Estimated by a model fitted to DFT

4H-SiC (P6_3mc, No. 186), (Cr_i + Si_C) complex | ML-estimated HSE06 hybrid DFT (remark: shallow levels aren't counted) | transition level above valence band (+2/+1) 1.41 eV